Estimated by a model fitted to DFT

orthorhombic LaRh(111) on top of trigonal Ta2C(01-11)
functional: ML-r2SCAN+rVV10
work of separation: 2.97 J m-2

tetragonal V5Si3(100) on top of tetragonal Nb5Se4(100)
functional: ML-r2SCAN+rVV10
work of separation: 1.86 J m-2

cubic YbHg(110) on top of cubic Ca2Nb2O7(110)
functional: ML-r2SCAN+rVV10
remark: this method failed a lab check: work of separation
work of separation: 1.41 J m-2

orthorhombic TiGe2(010) on top of cubic Cs(100)
functional: ML-r2SCAN+rVV10
work of separation: 1.01 J m-2

cubic Li2Se(110) on top of rhombohedral KErS2(10-14)
functional: ML-r2SCAN+rVV10
work of separation: 0.6 J m-2

cubic ZrMo2(110) on top of cubic GeTe(110)
functional: ML-r2SCAN+rVV10
remark: this method failed a lab check: work of separation
work of separation: 3.2 J m-2

tetragonal CoSn2(110) on top of hexagonal BeO(0001)B
functional: ML-r2SCAN+rVV10
remark: this method failed a lab check: work of separation
work of separation: 1.3 J m-2

tetragonal CuMnAs(001) on top of cubic YN(100)
functional: ML-r2SCAN+rVV10
remark: this method failed a lab check: work of separation
work of separation: 1.78 J m-2

P-3m1 Ge2Sb2Te5(0001) on Fm-3m Li2Se(111)
functional: ML-r2SCAN+rVV10
work of separation: 0.3 J m-2

cubic CsPbCl3(110) on top of tetragonal Cu2HgGeS4(001)
functional: ML-r2SCAN+rVV10
work of separation: 0.29 J m-2

Ir(111) on a CeO2(110) substrate
functional: ML-r2SCAN+rVV10
remark: this method failed a lab check: a work of adhesion's change between two substrates
work of separation: 1.45 J m-2

trigonal CaCd2Sb2(0001) on top of rhombohedral KLaTe2(0001)
functional: ML-r2SCAN+rVV10
work of separation: 0.47 J m-2

hexagonal PtSn(10-10) on top of hexagonal CdS(10-10)
functional: ML-r2SCAN+rVV10
remark: this method failed a lab check: work of separation
work of separation: 0.72 J m-2

Im-3m Nb(111) on P-3m1 AgScSe2(10-12)
functional: ML-r2SCAN+rVV10
remark: this method failed a lab check: work of separation
work of separation: 2.28 J m-2

P-3m1 Co2AlSi2(11-20) on P63/mmc Hf(0001)
functional: ML-r2SCAN+rVV10
work of separation: 4.19 J m-2

Im-3m Nb(100) on Fm-3m CeO2(110)
functional: ML-r2SCAN+rVV10
remark: this method failed a lab check: work of separation
work of separation: 2.76 J m-2